Estimates from a network trained on simulations for real and hypothetical materials (not simulated directly):

compound	space group	theory	remark	maximum zone-center phonon frequency (no LO-TO splitting) [cm⁻¹]
CdLaAlS4	P-1	ML-r2SCAN	without LO-TO splitting	484
Ag2AlSe4	P-42m	ML-r²SCAN+rVV10	without LO-TO splitting	351
Ga3InP4	Pmn2_1	ML-HSEsol	without LO-TO splitting	391
RbTlHgBr4	P21/m	ML-r²SCAN+rVV10	without LO-TO splitting	193